Estimates for ideal, clean interfaces

Ir(001)/Mo-terminated rhombohedral MoB2-type MoB₂(0001) stack
functional: ML-predicted r2SCAN+rVV10
remark: this method has passed no lab check, and failed one on pairs that react
ideal work of separation (W_sep): 6.56 J/m^2

P6/mmm NdGa2(10-11) on Cmcm CaAg(010)
functional: ML-predicted r2SCAN+rVV10
separation work: 1.54 J/m^2

film of PtGe₂(110) [Pnnm] on SrHg(100) [Pm3̄m]
functional: ML-predicted r2SCAN+rVV10
separation work: 2.13 J/m^2

I4/mmm Sr3Ti2O7(001) on P4/mmm Ca3BN3(110)
functional: ML-predicted r2SCAN+rVV10
separation work: 0.69 J/m^2

R-3 CaSnO3(01-12) on Pmc21 AlGaN2(010) [wurtzite (10-10)]
functional: ML-predicted r2SCAN+rVV10
separation work: 1.31 J/m^2

film of GdAlO₃(100) [Pnma] on SrHCl(001) [P4/nmm]
functional: ML-predicted r2SCAN+rVV10
separation work: 0.36 J/m^2

film of Ga₂O₃(100) [C2/m] on CuAlO₂(011̄2) [R3̄m]
functional: ML-predicted r2SCAN+rVV10
separation work: 1.44 J/m^2

film of Tl₂O(0001) [R3̄m] on TiS₃(101̄) [P2₁/m]
functional: ML-predicted r2SCAN+rVV10
separation work: 0.37 J/m^2

film of WB₂(0001) [P6₃/mmc] on BeO(0001)B [P6₃mc]
functional: ML-predicted r2SCAN+rVV10
remark: this method failed a lab check: work of separation
separation work: 1.49 J/m^2

film of CoGa(111) [Pm3̄m] on Ni(110) [Fm3̄m]
functional: ML-predicted r2SCAN+rVV10
separation work: 4.67 J/m^2

film of Mo₃B₂(100) [P4/mbm] on RbCaF₃(110) [Pm3̄m]
functional: ML-predicted r2SCAN+rVV10
remark: this method failed a lab check: work of separation
separation work: 1.13 J/m^2

film of Sn(110) [I4₁/amd] on RbLuS₂(101̄4) [R3̄m]
functional: ML-predicted r2SCAN+rVV10
remark: this method failed a lab check: work of separation
separation work: 0.46 J/m^2

film of ThSe(100) [Fm3̄m] on WTe₂(001) [Pmn2₁]
functional: ML-predicted r2SCAN+rVV10
separation work: 0.83 J/m^2

film of YSi₂(001) [I4₁/amd] on Ti₈C₅(011̄2) [R3̄m]
functional: ML-predicted r2SCAN+rVV10
separation work: 2.86 J/m^2

film of InPO₄(010) [Cmcm] on HfZrO₄(101) [P1̄] [baddeleyite (-101)]
functional: ML-predicted r2SCAN+rVV10
separation work: 1.96 J/m^2

film of V(110) [Im3̄m] on Ag₃Sn(001) [Pmmn]
functional: ML-predicted r2SCAN+rVV10
separation work: 3.1 J/m^2

I-42d MgSiAs2(101) on Fm-3m GeTe(100)
functional: ML-predicted r2SCAN+rVV10
separation work: 0.81 J/m^2

Pnma GdGaO3(001) on R3c BiFeO3(11-20)
functional: ML-predicted r2SCAN+rVV10
separation work: 3.08 J/m^2

C2/m Nb2Se(100) on Fm-3m Rb2PtCl6(111)
functional: ML-predicted r2SCAN+rVV10
remark: this method failed a lab check: work of separation
separation work: 0.92 J/m^2

Cmcm ZrSi(010) on P4/mmm MnGa(001)
functional: ML-predicted r2SCAN+rVV10
separation work: 3.2 J/m^2

film of B₆O(0001) [R3̄m] on CaGeN₂(101) [I4̄2d]
functional: ML-predicted r2SCAN+rVV10
separation work: 2.37 J/m^2

Cu(111) on MoSi2(101) (molybdenum disilicide structure)
functional: ML-predicted r2SCAN+rVV10
remark: this method has passed no lab check, and failed one on pairs that react
ideal work of separation (W_sep): 3.49 J/m^2

Cmcm Fe3Al2Si4(010) on Cmcm ZrSi2(010)
functional: ML-predicted r2SCAN+rVV10
separation work: 2.96 J/m^2

I4/mcm W5Si3(101) on C2/c Ta2O5(100)
functional: ML-predicted r2SCAN+rVV10
remark: this method failed a lab check: work of separation
separation work: 1.85 J/m^2